Machine-learning estimates, not calculations

We ran surrogate r2SCAN+rVV10 on AlInP2(001) [zincblende (100)] covered by ThTe(100) (remark: this method failed a lab check: work of separation) and found that its work of interfacial separation is 2.88 J m-2.
When Cu(110) covered by LuRh2(110) is calculated with surrogate r2SCAN+rVV10, the work of interfacial separation is 4.19 J m-2.
We ran surrogate r2SCAN+rVV10 on Fm-3m ThSe(100) on P-3m1 Ag2F(01-11) and found that its work of interfacial separation is 2.19 J m-2.
When HgF2(111) covered by HfRu(111) is calculated with surrogate r2SCAN+rVV10 (remark: this method failed a lab check: work of separation), the work of interfacial separation is 3.61 J m-2.
When P-4m2 AlInP2(100) [zincblende (110)] on F-43m VFeSb(110) is calculated with surrogate r2SCAN+rVV10, the work of interfacial separation is 2.58 J m-2.
When P63/mmc V2GaC(0001) on Pnma CuSbS2(001) is calculated with surrogate r2SCAN+rVV10 (remark: this method failed a lab check: work of separation), the work of interfacial separation is 3.26 J m-2.
We ran surrogate r2SCAN+rVV10 on P-3m1 HfS2(0001) on P3121 BiPO4(0001) and found that its work of interfacial separation is 0.25 J m-2.
We ran surrogate r2SCAN+rVV10 on the W(110)/LiYF4(101) interface (remark: this method failed a lab check: a work of adhesion's change between two substrates) and found that its work of separation (WoS) is 0.58 J m-2.